Predictions of a model fitted to DFT for known or invented materials (not first-principles results):

We ran ML-DFT-r2SCAN on tetragonal Ni₂SeS (space group No. 129) and found that its formation enthalpy is -0.31 eV atom⁻¹.

We ran ML-DFT-r2SCAN on tetragonal Ga₂Ni₃Pt₂ (space group No. 115) and found that its G-modulus is 60 GPa.

We ran ML-HSE06 + spin-orbit coupling on In0.0625Ga0.9375As/In0.4375Ga0.5625As0.4375P0.5625 on InP(001) (remark: this method failed a lab check) and found that its conduction band offset Ec(In₀.₄₃₇₅Ga₀.₅₆₂₅As₀.₄₃₇₅P₀.₅₆₂₅) − Ec(In₀.₀₆₂₅Ga₀.₉₃₇₅As) is 0.15 eV.

We ran ML-DFT-HSE06 on orthorhombic Ag₂K₂GeSe₄ (space group No. 70) and found that its high-frequency relative permittivity is 5.25.

We ran ML-HSE06 with spin-orbit coupling on InGa4Sb5 (space group Imm2) and found that its estimated energy gap is 0.47 eV.

When monoclinic Fe₆V₂Pb₂Ca₇ (space group No. 12) is calculated with ML-DFT-HSE06, the estimated energy gap is 0.00 eV.

We ran ML-DFT-r2SCAN on Hg4Ga2Te6ClBr (space group Cm) and found that its electronic contribution to the dielectric constant from r2SCAN is 8.4.

When Sr₂Ge(010) [Pnma] grown on Cu₂O(110) [Pn3̄m] is calculated with ML-r2SCAN+rVV10 with HSE06 band edges, the valence band offset Ev(Sr₂Ge) − Ev(Cu₂O) is 1.47 eV.

We ran ML-DFT-r2SCAN on the a-Al₂O₃–Pt₃Ca interface (remark: a learned potential made the glass) and found that its W_sep (unrelaxed) is 1.74 J m-2.

We ran ML-r2SCAN with HSE06's shift on amorphous Zr56Na25Fe19 oxide (remark: a learned potential made the glass; this method failed a lab check) and found that its estimated E_Tauc is 4.56 eV.

When O vacancy in SrBi2O4 (space group C2/c) is calculated with ML-DD-RSH-CAM (remark: further charges may be stable), the (+1/0) charge transition level above the VBM is 3.13 eV.

When InAs(111)A [F4̄3m] grown on Ta₃N₅(001) [Cmcm] is calculated with ML-r2SCAN+rVV10 with HSE06 band edges, the valence band offset Ev(InAs) − Ev(Ta₃N₅) is 1.32 eV.

We ran ML-RPBE on the orthorhombic Sb₅Se(101) surface (space group No. 44) and found that its hydrogen adsorption energy calculated with the RPBE functional is 0.33 eV.

We ran ML-DFT-r2SCAN on hexagonal Al₄Ir₃Mn (space group No. 174) and found that its formation enthalpy is -0.82 eV atom⁻¹.

When tetragonal AgBeScY₂BaTe₇ (space group No. 82) is calculated with ML-r2SCAN+rVV10, the hole effective mass is 0.50 m₀.

We ran ML-DFT-HSE06 on triclinic SnIn₃BeP₅ (space group No. 1) and found that its estimated energy gap is 1.70 eV.

We ran ML-DFT-r2SCAN on LaCu3 (space group P2/m) and found that its G-modulus is 23.3 GPa.

When a gallium interstitial in monoclinic GaInCr₂Al₄S₁₂ (space group No. 4) is calculated with an ML model of the study of a defect (r2SCAN+rVV10, against HSE06's band edges) (remark: further charges may be stable), the defect formation enthalpy at mid-gap EF under the growth conditions most favourable to the defect is 1.59 eV.

When P213 PtAl(110) on Fm-3m BaSe(100) is calculated with ML-r2SCAN+rVV10 with HSE06 band edges (remark: this method failed a lab check), the electron injection barrier is 0.78 eV.

When monoclinic Cu₃Nb₃TaBaO₁₄ (space group No. 9) (at 300 K) is calculated with ML-r2SCAN+U, the phonon thermal conductivity of the isotopically pure crystal is 2.35 W m⁻¹ K⁻¹.

We ran ML-DFT-r2SCAN on monoclinic TcTi₂O₆ (space group No. 14) and found that its K0 is 218 GPa.

We ran ML-r2SCAN+U on the orthorhombic MoYO₄(111) surface (space group No. 65) (from the bulk band edges) and found that its IP is 5.43 eV.

We ran ML-r2SCAN+rVV10 with HSE06 band edges on a NiAl(110) coating on CaWO₄(001) and found that its electron injection barrier is 1.07 eV.

We ran ML-r2SCAN+rVV10 on monolayer MoSSe (Se side down) on Cd(0001) and found that its Wad (unrelaxed) is 0.46 J m-2.